{"compound": "Ta2Co on Si(110)", "method": "ML-r2SCAN", "interfacial energy [J/m²]": 0.26}
{"compound": "N-terminated diamond(111) contacted by Ni2Ge", "method": "ML-r2SCAN", "interfacial energy [J/m²]": 4.69}
{"compound": "CuGa2 on GaAs(110)", "method": "ML-r2SCAN", "interfacial energy [J/m²]": 0.79}
{"compound": "AlN(0001) contacted by Nb3Pb", "method": "ML-r2SCAN", "interfacial energy [J/m²]": 2.04}